1. Pr$_{2}$Si$_{2}$PdPt (P$\bar{3}$1m): ML-r²SCAN interband ε2 (0.75 eV) 41.6
2. PdTa$_{2}$Hf$_{2}$ (I4/mmm): ML-r²SCAN absorption of a small sphere in water (700 to 1350 nm) 4.51 μm²/μm³
3. In$_{4}$Au$_{3}$TiCa$_{2}$ (P$\bar{4}$m2): ML-r²SCAN interband ε2 (3 eV) 10.2
4. TiTaAuN (P-3m1): ML-r²SCAN Young's modulus 202 GPa
5. Al$_{3}$PtY (I4mm): ML-r²SCAN vibrational free energy (1000 K) -356 meV/atom
6. Hf$_{7}$InBa$_{2}$ (P$\bar{4}$m2): ML-r²SCAN Young's modulus 73 GPa
7. Al$_{2}$Zn$_{4}$O$_{7}$ (P6$_{3}$/mmc): ML-r²SCAN r2SCAN gap without the coupling 2.15 eV
8. Sn$_{4}$PtBa (Cmcm): ML-r²SCAN plasmonic quality −ε1/ε2 at 633 nm 0.49
9. F-43m BAs(110) on I4/mmm Sm2O2Te(103), fit 2: ML-r2SCAN+rVV10 with HSE06 band edges (remark: 4f levels left out) conduction offset (film less substrate) 0.25 eV
10. BaCeCl6 (R-3): ML-r2SCAN+rVV10 electron density of states mass 45 m_e
11. Be$_{2}$Dy$_{2}$GeO$_{7}$ (P$\bar{4}$2$_{1}$m): ML-r²SCAN strongest infrared line 773 cm-1
12. CoZn$_{4}$Cl$_{2}$O$_{10}$ (Cmce): ML-r2SCAN+U shifted to the HSE06 gap refractive index at 589 nm (along c) 1.89
13. Y2Al6Pt3W (R-3m): ML-r²SCAN permittivity at 633 nm (ε2) 16.7
14. PdRhNb$_{6}$ (Pm$\bar{3}$): ML-r²SCAN universal anisotropy index 0.64
15. melt-quenched amorphous tantalum zirconium silicon oxide (Ta$_{0.7}$Zr$_{0.24}$Si$_{0.06}$O$_{2.35}$): ML-r2SCAN with HSE06's shift (remark: a learned potential made the glass; this method failed a lab check) refractive index at 633 nm 2.086
16. ordered CdSn$_{0.5}$Si$_{0.5}$P$_{2}$ (I$\bar{4}$): ML-r²SCAN gap slope with pressure 80 meV/GPa
17. Ba12Ga14O33 (I-4): ML-r²SCAN refractive index 1.83
18. PdIr$_{2}$Fe (I4$_{1}$/amd): ML-r²SCAN cohesive energy with spin-orbit coupling 5.44 eV/atom
19. Ga$_{3}$Cd$_{2}$Zn$_{3}$Sr$_{4}$ (P$\bar{6}$2m): ML-r²SCAN lowest plasmon 10.8 eV
20. Ho2MnGe6 (C2/m): ML-r²SCAN (remark: 4f moments left out) largest spin moment within a sphere 2.83 μB
21. Sr$_{2}$FeGa$_{2}$O$_{6}$ (P$\bar{1}$): ML-r2SCAN+U and HSE06 total infrared intensity 6225 km/mol
22. MoB(110)/Co(0001) interface: ML-r2SCAN+rVV10 spacing 1.59 Å
23. Y$_{4}$MgSi$_{3}$O$_{13}$ (P6$_{3}$), at 300 K: ML-r²SCAN lattice thermal conductivity 1.56 W/(m K)
24. SiI$_{3}$ (C2/m): ML-r2SCAN+rVV10 hydrostatic bulk modulus 9 GPa